Machine-learning estimates, not calculations

## hexagonal NbN(10-10) on top of InGaN2(010) [wurtzite (10-10)]
ML-r2SCAN+rVV10 results
remark: this method failed a lab check: work of separation
work per unit area to separate the interface into two free surfaces: 1.6 J m⁻²